Predictions of a model fitted to DFT for materials that may not exist

Within ML-HSE06+SOC, Ge/Si0.9375Ge0.0625 on Si0.75Ge0.25(110) (remark: this method failed a lab check) is found to have a barrier height for holes going from Ge to Si0.9375Ge0.0625 of 0.92 eV.
a GaPSb (68.75% Sb)/InGaP (68.75% In) heterostructure, strained to In0.625Ga0.375P (001) was studied in ML-HSE06+SOC (remark: this method failed a lab check), where its barrier height for holes going from GaP0.3125Sb0.6875 to In0.6875Ga0.3125P equals 1.10 eV.
Within ML-HSE06+SOC, Si0.90625Ge0.09375/Si on Ge(001) (remark: this method failed a lab check) is found to have a barrier height for holes going from Si0.90625Ge0.09375 to Si of 0.04 eV.
Within ML-HSE06+SOC, In0.3125Ga0.6875As0.3125Sb0.6875/In0.4375Ga0.5625As0.375Sb0.625 on GaSb(110) (remark: this method failed a lab check) is found to have a barrier height for holes going from In0.3125Ga0.6875As0.3125Sb0.6875 to In0.4375Ga0.5625As0.375Sb0.625 of 0.03 eV.
Within ML-HSE06+SOC, a HgZnS (56.25% Hg)/GaAs heterostructure, strained to GaAs (001) (remark: this method failed a lab check) is found to have a barrier height for holes going from Hg0.5625Zn0.4375S to GaAs of -0.90 eV.
Within ML-HSE06+SOC, an In0.5625Al0.4375As0.0625P0.9375/Ge heterostructure, strained to GaAs (001) (remark: this method failed a lab check) is found to have a barrier height for holes going from In0.5625Al0.4375As0.0625P0.9375 to Ge of -1.18 eV.
a HgZnS (37.5% Hg)/ZnCdSe (87.5% Zn) heterostructure, strained to InP (001) was studied in ML-HSE06+SOC (remark: this method failed a lab check), where its barrier height for holes going from Hg0.375Zn0.625S to Zn0.875Cd0.125Se equals -0.18 eV.
In0.8125Al0.1875As0.25P0.75/Cd0.625Mg0.375Te on CdSe0.5Te0.5(001) was studied in ML-HSE06+SOC (remark: this method failed a lab check), where its barrier height for holes going from In0.8125Al0.1875As0.25P0.75 to Cd0.625Mg0.375Te equals 0.19 eV.
a GaAsSb (31.25% Sb)/AlAs heterostructure, strained to InP (001) was studied in ML-HSE06+SOC (remark: this method failed a lab check), where its barrier height for holes going from GaAs0.6875Sb0.3125 to AlAs equals 0.77 eV.
an InAs/In0.75Ga0.25As0.5625Sb0.4375 heterostructure, strained to In0.9375Ga0.0625As (001) was studied in ML-HSE06+SOC (remark: this method failed a lab check), where its barrier height for holes going from InAs to In0.75Ga0.25As0.5625Sb0.4375 equals -0.41 eV.
an In0.1875Al0.4375Ga0.375As0.8125P0.1875/In0.6875Ga0.3125As0.375P0.625 heterostructure, strained to In0.75Ga0.25P (001) was studied in ML-HSE06+SOC (remark: this method failed a lab check), where its barrier height for holes going from In0.1875Al0.4375Ga0.375As0.8125P0.1875 to In0.6875Ga0.3125As0.375P0.625 equals -0.04 eV.
Within ML-HSE06+SOC, an InAlP (68.75% In)/InGaAs (43.75% In) heterostructure, strained to GaAs (001) (remark: this method failed a lab check) is found to have a barrier height for holes going from In0.6875Al0.3125P to In0.4375Ga0.5625As of -0.71 eV.
Si0.5625Ge0.4375/Si0.28125Ge0.71875 on Si0.5Ge0.5(001) was studied in ML-HSE06+SOC (remark: this method failed a lab check), where its barrier height for holes going from Si0.5625Ge0.4375 to Si0.28125Ge0.71875 equals -0.27 eV.
Within ML-HSE06+SOC, an InP/MgS heterostructure, strained to Zn0.125Cd0.875Se (001) (remark: this method failed a lab check) is found to have a barrier height for holes going from InP to MgS of 1.77 eV.
a Si0.53125Ge0.4375Sn0.03125/Si heterostructure, strained to Si (110) was studied in ML-HSE06+SOC (remark: this method failed a lab check), where its barrier height for holes going from Si0.53125Ge0.4375Sn0.03125 to Si equals 0.59 eV.
Within ML-HSE06+SOC, GaAs0.6875Sb0.3125/Al0.4375Ga0.5625As0.625P0.375 on GaAs(001) (remark: this method failed a lab check) is found to have a barrier height for holes going from GaAs0.6875Sb0.3125 to Al0.4375Ga0.5625As0.625P0.375 of 0.85 eV.